# Output of a DFT surrogate for materials that may not exist (not simulated directly)

We ran ML-DFT (r2SCAN) on In3Rh3WO7 [Cm, No. 8] and found that its modulus of elasticity in shear is 47.3 GPa.